Properties predicted by machine learning for possibly hypothetical materials (not simulated directly):

ML-r2SCAN+rVV10 with HSE06 band edges gives the InAs(110)/RbSmSe2(10-14) interface (remark: 4f levels left out) a valence offset (film less substrate) of 0.77 eV. ML-r2SCAN+rVV10 with HSE06 band edges predicts that the CaF2(111)/Bi2Te2Se(0001) interface has a valence offset (film less substrate) of -4.32 eV. ML-r2SCAN+rVV10 with HSE06 band edges predicts that the TaVO5(100)/cubic C(111) interface, fit 2 has a valence offset (film less substrate) of -1.03 eV. ML-r2SCAN+rVV10 with HSE06 band edges gives the PdF4(010)/CaS(100) interface, fit 2 a valence offset (film less substrate) of -1.54 eV. ML-r2SCAN+rVV10 with HSE06 band edges gives the KF(100)/Li2S(111) interface a valence offset (film less substrate) of -3.87 eV. ML-r2SCAN+rVV10 with HSE06 band edges gives the BaSnF6(01-12)/orthorhombic BaTiO3(010) interface a valence offset (film less substrate) of -3.65 eV. ML-r2SCAN+rVV10 with HSE06 band edges gives P21/c Ba2Bi2O5(100) on R-3m RbTbSe2(0001) (remark: 4f levels left out) a valence offset (film less substrate) of -1.91 eV. ML-r2SCAN+rVV10 with HSE06 band edges predicts that the SiGe(110)/BaMg2Bi2(10-11) interface has a valence offset (film less substrate) of -0.28 eV. ML-r2SCAN+rVV10 with HSE06 band edges predicts that the CaSe(100)/LuN(100) interface has a valence offset (film less substrate) of -1.05 eV. ML-r2SCAN+rVV10 with HSE06 band edges gives the Ba4As2O(001)/Ga2AsP(001) [zincblende (100)] interface, fit 4 a valence offset (film less substrate) of 0.07 eV. ML-r2SCAN+rVV10 with HSE06 band edges gives P4/nmm SnO(001) on P-421m BaTe3(001) a valence offset (film less substrate) of 1.31 eV. ML-r2SCAN+rVV10 with HSE06 band edges gives the PbF2(111)/SnO2(101) interface, fit 2 a valence offset (film less substrate) of 0.03 eV.